Surrogate-model predictions

face-centered cubic Pt(110) grown on orthorhombic SrSi$_{6}$N$_{8}$(110) by estimated r²SCAN+rVV10 (remark: this method failed a lab check: work of separation) -> work of separation 3.35 J/m²
orthorhombic MgSiN$_{2}$(010) grown on orthorhombic SrCO$_{3}$(101) by estimated r²SCAN+rVV10 -> work of separation 1.15 J/m²